README: all listed values are machine-learned estimates of what the stated method would give and should not be cited as calculations or measurements. Some random noise has been added.

In the surrogate HSE06 description of a pair made of a Mg-for-Si substitution and a Cu-for-Ge substitution in zinc-blende SiGe (F-43m, ordered arrangement of the alloy atoms), the E_bind (neutral defects, isolated defects minus complex) is about 1.36 eV.
We consider Hf on Ge's site next to interstitial H in diamond-cubic Ge (Fd-3m), for which the surrogate HSE06 binding energy (positive if they attract) (between neutral defects) is 1.39 eV.
Turning to the Ru_{Si}-Bi_{Ge} associate in zinc blende Si0.5Ge0.5 (compositionally ordered alloy), the surrogate HSE06 complex binding energy for neutral pair from neutral constituents (positive = bound) amounts to 1.4 eV.
For a system consisting of the Zn_i defect held at the Zn4V complex in diamond-cubic Ge (Fd-3m) (remark: all defects neutral), the surrogate HSE06 interstitial trapping energy is 3.05 eV.
When an interstitial Nb atom added to a vacancy decorated with four Ga on adjacent substitutional sites in diamond-cubic Ge (Fd-3m) is treated with surrogate HSE06, the incremental binding energy (separate cluster and interstitial minus the combined complex, all neutral) is 2.2 eV.
The surrogate HSE06 functional places the cluster binding energy (isolated neutral vacancy and dopants minus the neutral cluster) for the dopant-decorated vacancy SAs2V in diamond-cubic Ge at 5.25 eV.
[surrogate HSE06] The total vacancy-dopant binding energy for a vacant site bordered by one S and one As in substitutional positions in Si (remark: all defects neutral) is 4.8 eV.
System: an extra Ru atom between lattice sites trapped by the SiV complex in Ge (germanium) (remark: all defects neutral); functional: surrogate HSE06; interstitial-to-cluster binding energy: about 4.5 eV.
Surrogate HSE06 | the zinc–zirconium complex (Zn_i–Zr_i) in Ge | binding energy of the complex for neutral defects (> 0 is attractive) | about 1.4 eV
